| Crystal | Method | Remark | Electron barrier from the first layer into the second [eV] |
|---|---|---|---|
| interface of GaAs with In0.1875Al0.3125Ga0.5As, coherently strained to (001)-oriented GaAs | ML-HSE06 with spin–orbit coupling | this method failed a lab check | 0.13 |
| Al0.75Ga0.25As/In0.0625Ga0.9375As on AlAs0.9375P0.0625(001) | ML-HSE06 with spin–orbit coupling | this method failed a lab check | -0.32 |
| interface of Si0.90625Ge0.0625Sn0.03125 with Si0.75Ge0.125Sn0.125, coherently strained to (001)-oriented Ge | ML-HSE06 with spin–orbit coupling | this method failed a lab check | 0.27 |
| interface of InAlP (In fraction 0.375) with ZnCdSe (Zn fraction 0.4375), coherently strained to (001)-oriented InP | ML-HSE06 with spin–orbit coupling | this method failed a lab check | -0.42 |
| interface of SiGe (Ge fraction 0.40625) with Si, coherently strained to (001)-oriented Si0.96Ge0.04 | ML-HSE06 with spin–orbit coupling | this method failed a lab check | -0.16 |
| AlAs0.8125Sb0.1875/Hg0.125Zn0.6875Cd0.0625Mg0.125S0.9375Se0.0625 on InP(001) | ML-HSE06 with spin–orbit coupling | this method failed a lab check | -0.44 |
| InAs0.3125P0.6875/In0.3125Al0.6875Sb on InAs(110) | ML-HSE06 with spin–orbit coupling | this method failed a lab check | 1.09 |
| interface of InGaAs (In fraction 0.5625) with InAlAs (In fraction 0.25), coherently strained to (001)-oriented InAs | ML-HSE06 with spin–orbit coupling | this method failed a lab check | 0.87 |